Learned estimates of DFT results for known or invented materials

ML-r²SCAN run on amorphous Si55Al34La11 oxide (remark: a learned potential made the glass) finished: estimated band gap (tail states included) = 4.3 eV
ML-HSE run on Ba2Ge (P63/mmc) finished: E_f = -0.5 eV/atom
ML-r²SCAN run on CaInIrO6 (C2) finished: elastic shear modulus = 39 GPa
ML-r²SCAN run on Y6Zr5Al9C11 (R-3m) finished: estimated bandgap = 0.0 eV
ML-r2SCAN+rVV10 run on Ccce AuSn4(110) on Pbcn Rh2S3(100) (remark: this method failed a lab check) finished: interfacial work of separation = 1.3 J/m^2
ML-r2SCAN+rVV10 run on P6/mmm ThNi2(0001)/Pbam Ca2SnO4(101) (remark: this method failed a lab check) finished: interfacial work of separation = 2.0 J/m^2
ML-r2SCAN+U and HSE06 run on SrCa9ZnNiO13 (P-1) finished: low-frequency dielectric constant = 16
ML-r2SCAN+rVV10 run on TlIn7I21Br3 (Pnma) finished: electron effective mass = 1.2 m_0